Approximate values from a learned model for possibly hypothetical materials

| Formula | Symmetry | Functional | Absorptive part of the interband relative permittivity at 0.5 eV |
|---|---|---|---|
| Fe5MgP | P4/mmm | ML-r²SCAN | 63 |
| ScCoIrN2 | I-4m2 | ML-r²SCAN | 43.6 |
| La5Mg18Sc5Zn12 | P-1 | ML-r²SCAN | 94 |
| TaTi2Se | Cmcm | ML-r²SCAN | 61 |
| ErAuSn | P63mc | ML-r²SCAN | 5.6 |
| Mg11Sc12Pt4Au5 | I-42m | ML-r²SCAN | 89 |
| Sc4IrCo3 | R-3m | ML-r²SCAN | 40.2 |
| BaCaFe2O6 | P4/mmm | ML-r2SCAN+U | 8.9 |
| CaY2ZrP4 | P2/m | ML-r²SCAN | 2.37 |
| Y3Zr3Ga2Co | Pnma | ML-r²SCAN | 60 |
| BaNi2SnRu15Pt3 | P1 | ML-r²SCAN | 157 |
| TbRuZn | Pnma | ML-r²SCAN | 59 |
| Ti2As | P-62m | ML-r²SCAN | 57 |
| Ca7LaSc2In12Pd2 | Imm2 | ML-r²SCAN | 59 |
| CuIrAu4 | C2/m | ML-r2SCAN+rVV10 | 80 |
| Pd5RuRh4 | P4/mmm | ML-r²SCAN | 214 |
| CuNb2Te4 | C2/m | ML-r²SCAN | 27.0 |
| BaZr6Bi4 | I4/mmm | ML-r2SCAN+rVV10 | 46 |
| BaSr2Ca4Pr | Amm2 | ML-r²SCAN | 63 |
| Zr2AlZnSi2Au2 | C2/m | ML-r²SCAN | 42.7 |
| Mg2Zn10Ir2PdRu | P4/mmm | ML-r²SCAN | 55 |
| Mg14CuSiNiSn5 | Pm-3m | ML-r²SCAN | 28.7 |
| La4ZnAl12 | Im-3m | ML-r²SCAN | 85 |
| Rh5Si3 | Pbam | ML-r²SCAN | 62 |